Within ML-r²SCAN+rVV10 shifted to the HSE06 gap, Rb3UNp2Te6 (C2/m) is found to have a direct-transition absorption coefficient α(589 nm) of 9.5 per μm.
Cs2Lu3MgGeS9 (Cmce) was studied in ML-r²SCAN+rVV10 shifted to the HSE06 gap, where its direct-transition absorption coefficient α(589 nm) equals 1.3 per μm.
YMnO2(BO3) (P212121) was studied in ML-r²SCAN+U shifted to the HSE06 gap, where its direct-transition absorption coefficient α(589 nm) equals 0.0 per μm.
Within ML-r²SCAN shifted to the HSE06 gap, InNb3O9 (Pnma) is found to have a direct-transition absorption coefficient α(589 nm) of 0.0 per μm.
Within ML-r²SCAN+rVV10 shifted to the HSE06 gap, UO2Cl2·H2O (P21/m) is found to have a direct-transition absorption coefficient α(589 nm) of 0.0 per μm.
Bi2NiPtO6 (P21/c) was studied in ML-r²SCAN shifted to the HSE06 gap, where its direct-transition absorption coefficient α(589 nm) equals 0.0 per μm.
Within ML-r²SCAN+U shifted to the HSE06 gap, Hf2Mn3Tl4CrF20 (P21) is found to have a direct-transition absorption coefficient α(589 nm) of 0.0 per μm.
Within ML-r²SCAN+U shifted to the HSE06 gap, magnesium metasilicate (MgSiO3) (C2/c) is found to have a direct-transition absorption coefficient α(589 nm) of 0.0 per μm.
Within ML-r²SCAN+rVV10 shifted to the HSE06 gap, NpF2Cl3 (Imm2) is found to have a direct-transition absorption coefficient α(589 nm) of 0.0 per μm.
ZrGa6Sn6N2O22 (C2/m) was studied in ML-r²SCAN+rVV10 shifted to the HSE06 gap, where its direct-transition absorption coefficient α(589 nm) equals 0.0 per μm.
Within ML-r²SCAN shifted to the HSE06 gap + SOC, CsNaU2O7 (P4/mmm) is found to have a direct-transition absorption coefficient α(589 nm) of 0.0 per μm.
RbSn (P-43n) was studied in ML-r²SCAN shifted to the HSE06 gap, where its direct-transition absorption coefficient α(589 nm) equals 25.4 per μm.
Within ML-r²SCAN+rVV10 shifted to the HSE06 gap, C12H8Br2TiN4 (Pnnm) is found to have a direct-transition absorption coefficient α(589 nm) of 0.1 per μm.
KNaNi4As6O20 (Cmme) was studied in ML-r²SCAN shifted to the HSE06 gap, where its direct-transition absorption coefficient α(589 nm) equals 0.0 per μm.
TlAlCr2O8 (C2/m) was studied in ML-r²SCAN shifted to the HSE06 gap, where its direct-transition absorption coefficient α(589 nm) equals 0.0 per μm.
Within ML-r²SCAN shifted to the HSE06 gap, LiPdGaF6 (P-31c) is found to have a direct-transition absorption coefficient α(589 nm) of 0.0 per μm.